Estimates for ideal, clean interfaces

- P21/m ZrTe3(001) on I4/mmm MoSi2(110): ML-r2SCAN+rVV10 work of separation 1.2 J/m²